Values estimated by a neural network for known or invented materials (not first-principles results)

ML-r²SCAN+rVV10 with HSE06 band edges gives interstitial Fe in KNaTe in Pnma (in the growth that favours it most) (remark: further charges may be stable) a midgap formation energy of 2.38 eV.